interface of Al$_{0.0625}$Ga$_{0.9375}$As$_{0.125}$Sb$_{0.875}$ with Zn$_{0.25}$Cd$_{0.5}$Mg$_{0.25}$Se, (001) orientation, at the in-plane lattice constant of GaAs by ML-HSE06 with spin–orbit coupling (remark: this method failed a lab check) => valence band offset E$_{v}$(Al$_{0.0625}$Ga$_{0.9375}$As$_{0.125}$Sb$_{0.875}$) − E$_{v}$(Zn$_{0.25}$Cd$_{0.5}$Mg$_{0.25}$Se) 1.9 eV
Ru$_{2}$CS (R3m) by ML-r²SCAN => predicted VBM–CBM gap 0.0 eV
Na$_{4}$PuO$_{5}$ (I4/m) by ML-r²SCAN => ΔH$_{f}$ -2.3 eV/atom
TlBiO$_{2}$ (R$\bar{3}$m), (0001) slab by ML-r2SCAN+rVV10 => ionization potential (IP) 4.6 eV
KZnBi2 (I4/mmm), (101) surface by ML-r2SCAN+rVV10 => vacuum work function 3.5 eV
a-GaSbTe (atomic ratio Ga:Sb:Te = 33:38:29) by ML-r2SCAN+D3 (remark: a learned potential made the glass) => formation energy per atom -0.2 eV/atom
MgC2O5 (I4mm) by ML-r²SCAN => electronic contribution to the dielectric constant from r2SCAN 2.2
a-SiTeSe (atomic ratio Si:Te:Se = 20:22:58) by ML-r2SCAN+rVV10 (remark: a learned potential made the glass) => formation energy per atom -0.2 eV/atom
amorphous Ta$_{0.9}$Sr$_{0.1}$O$_{2.35}$/4H-SiC interface by ML-r2SCAN with hybrid band edges (remark: a learned potential made the glass; this method failed a lab check) => conduction band offset (barrier for electrons) 0.3 eV
amorphous NbB alloy (atomic ratio Nb:B = 82:18, 2.933 g/cc) by ML-r2SCAN+rVV10 (remark: a learned potential made the glass) => E-modulus 219 GPa
Nb$_{4}$VGe$_{3}$ (I4/mcm) by ML-r²SCAN => ρ(300 K) 59 μΩ·cm
GaN(0001)–ScIr interface by ML-r²SCAN => interfacial energy 1.3 J/m²
solid solution of boron in aluminum at a temperature of 850 K by ML-r²SCAN => grain boundary segregation free energy -0.8 eV
NaLiSc2Hf4S12 (C2/m), Sc migration by the vacancy mechanism, charge: 1, path: the easiest by ML-HSE06 on a learned potential's paths => E$_{m}$ 1.5 eV
Nb3Sn on GaN(000-1) by ML-r2SCAN with HSE06 band edges (remark: this method failed a lab check) => Schottky barrier to the conduction band 0.8 eV
WSe$_{2}$ (P6$_{3}$/mmc), $\mathrm{Nb_{W}}$, at the allowed chemical potentials that minimize its formation energy by ML-r2SCAN+rVV10 with HSE06 band edges (remark: further charges may be stable) => midgap formation energy -0.4 eV